Machine-learning estimates, not calculations

ML-predicted HSE predicts that Sr migration by the vacancy mechanism in SiC [F-43m] (3C, on Si's site, paired with a vacancy of Si, charge +2) has a migration barrier of 5.82 eV.
ML-predicted HSE gives arsenic hopping between interstitial positions in Y3Al5O12 [#230] (garnet, q=+3) a migration barrier of 1.26 eV.
ML-predicted r²SCAN gives cobalt hopping between interstitial positions in TiO2 [#136] (rutile, q=+1) a migration barrier of 0.82 eV.
surrogate r²SCAN predicts that antimony hopping between interstitial positions in ZrO2 [#14] (monoclinic, q=+3) has a migration barrier of 2.41 eV.
ML-r²SCAN gives the iron–vacancy pair moving on the gallium sublattice in GaAs (q=-4) a migration barrier of 1.97 eV.
ML-predicted r²SCAN gives the arsenic–vacancy pair moving on the nitrogen sublattice in Si2N2O [#36] (orthorhombic, q=-1) a migration barrier of 4.43 eV.
surrogate HSE predicts that gold hopping between interstitial positions in CdTe (q=+1) has a migration barrier of 0.49 eV.
surrogate r²SCAN predicts that iron hopping between interstitial positions in Sc2O3 [#206] (bixbyite, q=+3) has a migration barrier of 1.53 eV.
estimated r²SCAN predicts that Se migration by the vacancy mechanism in Al2O3 [C2/m] (θ-phase, on O's site, paired with a vacancy of O, charge 0) has a migration barrier of 4.32 eV.
ML-estimated HSE predicts that Hf migration by the interstitial mechanism in BAs [F-43m] (zinc-blende, charge +2) has a migration barrier of 2.74 eV.
ML-r²SCAN gives the rhenium–vacancy pair moving on the hafnium sublattice in HfO2 [#14] (monoclinic, q=-1) a migration barrier of 3.54 eV.
surrogate r²SCAN gives vanadium hopping between interstitial positions in InGaZnO4 [#10] (ordered crystalline, q=+1) a migration barrier of 0.89 eV.